{"compound": "Li4Sr3Ge2P6(112) slab", "space_group": "C2/m", "method": "ML-r²SCAN", "E_vac − E_VBM [eV]": 3.76}
{"compound": "Ga19Sb15P4(10-10) slab", "space_group": "R3", "method": "ML-r²SCAN", "E_vac − E_VBM [eV]": 4.88}
{"compound": "Y2BeAl2O7(101) slab", "space_group": "P-421m", "method": "ML-r²SCAN+D4", "E_vac − E_VBM [eV]": 6.16}
{"compound": "ErSc(BO3)2(01-12) slab", "space_group": "R-3", "method": "ML-r²SCAN", "remark": "4f levels left out", "E_vac − E_VBM [eV]": 7.65}
{"compound": "Sc3NiO6(11-20) slab", "space_group": "R-3", "method": "ML-r²SCAN", "E_vac − E_VBM [eV]": 4.62}
{"compound": "Ca3Zr2O7(100) slab", "space_group": "Cmc21", "method": "ML-r²SCAN", "E_vac − E_VBM [eV]": 4.83}
{"compound": "MgZnSe2(01-18) slab", "space_group": "R3m", "method": "ML-r²SCAN", "E_vac − E_VBM [eV]": 6.16}
{"compound": "GaAlF6(110) slab", "space_group": "Fm-3m", "method": "ML-r²SCAN", "E_vac − E_VBM [eV]": 10.13}
{"compound": "Sr2BeAs2", "space_group": "Ibam", "system": "(101) surface", "method": "ML-r²SCAN+rVV10", "E_vac − E_VBM [eV]": 3.30}
{"compound": "K2UPu2S6", "space_group": "C2/m", "system": "(001) surface", "method": "ML-r²SCAN+rVV10", "E_vac − E_VBM [eV]": 1.91}
{"compound": "SnIrCl5", "space_group": "P21", "system": "(10-1) surface", "method": "ML-r²SCAN", "E_vac − E_VBM [eV]": 6.88}
{"compound": "Be2SeS", "space_group": "P3m1", "system": "(10-10) surface", "method": "ML-r²SCAN+rVV10", "E_vac − E_VBM [eV]": 6.34}
{"compound": "NH4YbP2O7(011) slab", "space_group": "P21/c", "method": "ML-r²SCAN", "E_vac − E_VBM [eV]": 6.90}
{"compound": "Na2V4O11(010) slab", "space_group": "C2/m", "method": "ML-r²SCAN+U+rVV10", "E_vac − E_VBM [eV]": 7.30}
{"compound": "MgThO3(010) slab", "space_group": "Pnma", "method": "ML-r²SCAN", "E_vac − E_VBM [eV]": 5.41}
{"compound": "La2O3(01-12) slab", "space_group": "R-3c", "method": "ML-r²SCAN", "E_vac − E_VBM [eV]": 4.11}
{"compound": "Lu3Cu5In2O10(111) slab", "space_group": "C2/m", "method": "ML-r²SCAN", "E_vac − E_VBM [eV]": 4.80}
{"compound": "Ba3Bi2MgO9(10-12) slab", "space_group": "P63/mmc", "method": "ML-r²SCAN+rVV10", "E_vac − E_VBM [eV]": 5.52}
{"compound": "Mn3In3HfSbO12", "space_group": "R3", "system": "(11-20) surface", "method": "ML-r²SCAN+rVV10", "E_vac − E_VBM [eV]": 5.10}
{"compound": "Tl2Cu(CO3)2(103) slab", "space_group": "P42/mmc", "method": "ML-r²SCAN", "E_vac − E_VBM [eV]": 5.65}
{"compound": "CuZn2BS4(100) slab", "space_group": "I-4", "method": "ML-r²SCAN", "E_vac − E_VBM [eV]": 5.47}
{"compound": "OsSbS", "space_group": "P21/c", "system": "(11-1) surface", "method": "ML-r²SCAN+D4", "E_vac − E_VBM [eV]": 4.80}
{"compound": "La10O10TeS4", "space_group": "P-3m1", "system": "(11-20) surface", "method": "ML-r²SCAN", "E_vac − E_VBM [eV]": 3.47}
{"compound": "Ca2PdO3(001) slab", "space_group": "Immm", "method": "ML-r²SCAN", "E_vac − E_VBM [eV]": 3.38}